Approximate values from a learned model for possibly hypothetical materials

crystal, symmetry, functional, elastic constant (C12) [GPa]
tetragonal CeRh₂Si₂, I4/mmm, ML-r2SCAN, 107
trigonal Ba₅Sr₆La₆Mg₃Ni₃, P3m1, ML-r2SCAN, 11
triclinic HfW₇O₂₄, P1̄, ML-r²SCAN+U, 26
orthorhombic Sr₆Cu₂Cd, Fmmm, ML-r2SCAN, 11
Ca2CuO2F2, I4/mmm, ML-r2SCAN, 103
PtPdIn4, P4/mmm, ML-r2SCAN, 74
monoclinic C₇H₉NO, Pc, ML-r2SCAN, 10
orthorhombic Dy₄AsS₂, Cmcm, ML-r2SCAN, 67
trigonal Ba₂La₂Y₃C₇, P3m1, ML-r2SCAN, 31
monoclinic BaAg₂GeSe₂S₂, C2, ML-r2SCAN, 33
orthorhombic Ca₂AlIr₂, Immm, ML-r2SCAN, 85
tetragonal Nd₂Ga₂Cd, P4/mbm, ML-r2SCAN, 43